In place of calculations or measurements, all entries below give a machine-learned model's estimate of what the named method would yield. Some random noise has been added.

Based on surrogate DFT (r2SCAN), the separation energy per unit area (after relaxation, impurity kept on the side that minimizes the energy) for RuB2(210) covered first with 6.8 S atoms per square nanometre and then with In(101) (remark: not checked against measurements) is estimated at 0.5 J/m2.
Going by surrogate DFT (r2SCAN), the relaxed film-substrate work of separation for Cu(111) on tetragonal zirconia-structured ZrO2(101) with 2.2e14 atoms/cm² of F where the two meet (remark: not checked against measurements) should be 0.91 J/m2.
What does surrogate DFT (r2SCAN) give for the relaxed work of separation of Ir(001)/Ta3N5(011) with 6.2 atoms/nm² of C between film and substrate (remark: not checked against measurements)? 1.51 J/m2.
The surrogate DFT (r2SCAN) functional places the film-substrate work of separation (including relaxation, with the impurity remaining on the surface where it is more stable) for a layer of Tl(0001) on a substrate of PtCoO2(11-20) with C at 1.12 monolayer coverage sandwiched between them (remark: not checked against measurements) at 0.21 J/m2.
Our surrogate DFT (r2SCAN) estimate of the work of separation after relaxation for the Rh(001)-on-SnO2(110) interface carrying 4.7 atoms of Cl per square nanometre (remark: not checked against measurements) is 0.2 J/m2.
Surrogate DFT (r2SCAN) film-substrate work of separation (including relaxation, with the impurity remaining on the surface where it is more stable) for K(110) in contact with GaN(10-10) across an interface containing an amount of S equivalent to 2.25 ML (remark: not checked against measurements): 0.2 J/m2.
The surrogate r2SCAN+rVV10 prediction for the separation energy per unit area (after relaxation, impurity kept on the side that minimizes the energy) of Ru(0001) in contact with BaSO4(100) across an interface containing 3.2 Cl atoms per square nanometre (remark: this method failed a lab check: a work of adhesion's change between two substrates) is about 0.7 J/m2.
For a system consisting of an overlayer of Cu(111) on MoO2(100) with 2.4 atoms/nm² of B at the buried interface (remark: this method has passed no lab check, and failed one on pairs that react), the surrogate r2SCAN+rVV10 relaxed adhesion energy (work per area to split the interface, minimized over which surface keeps the impurity) is 1.5 J/m2.
This section concerns the Al3Sc(111)/YOF(0001) boundary decorated with 6.9 H atoms per square nanometre (remark: not checked against measurements), whose work of separation in surrogate DFT (r2SCAN) is 0.1 J/m2.
Note on Al(111) in contact with TaSi2(11-21) across an interface containing F at a coverage of 1/4 ML (remark: this method has passed no lab check, and failed one on pairs that react): relaxed interfacial work of separation with surrogate r2SCAN+rVV10 is 2.0 J/m2.
With the surrogate r2SCAN+rVV10 functional, the interfacial work of separation (both surfaces relaxed, impurity retained by the one that binds it more strongly) for a layer of Pt(001) on a substrate of ZrSiO4(100) with N at an areal density of 3.2 nm^-2 sandwiched between them (remark: this method failed a lab check: a work of adhesion's change between two substrates) works out to 1.0 J/m2.
This section concerns Au(001)/LiYF4(112) with 7.1 atoms/nm² of S between film and substrate (remark: not checked against measurements), whose film-substrate work of separation (including relaxation, with the impurity remaining on the surface where it is more stable) in surrogate DFT (r2SCAN) is about 0.2 J/m2.
For a system consisting of Ag(001) on tetragonal zirconia-structured ZrO2(001) with C at a dose of 6.2e14 cm^-2 where the two meet (remark: this method failed a lab check: a work of adhesion's change between two substrates), the surrogate r2SCAN+rVV10 relaxed work of separation (cost per unit area of detaching the film, with the impurity on the more favourable face) is about 0.7 J/m2.
In the surrogate DFT (r2SCAN) description of Pt(111) on LiCl(110) with 4.1e14 B atoms per square centimetre where the two meet (remark: not checked against measurements), the work of separation (relaxed separated slabs minus the joined interface, per unit area, with the impurity on its preferred side) is 0.32 J/m2.
Turning to an interface holding C at a dose of 7.1e14 cm^-2 between Li(110) and Mo2C(111) (remark: this method has passed no lab check, and failed one on pairs that react), the surrogate r2SCAN+rVV10 relaxed film-substrate work of separation amounts to 2.5 J/m2.
The relaxed separation energy per unit area for Ag(111) in contact with baddeleyite-structured HfO2(001) across an interface containing N at a coverage of 1/3 ML (remark: this method failed a lab check: a work of adhesion's change between two substrates), according to surrogate r2SCAN+rVV10, is 0.9 J/m2.
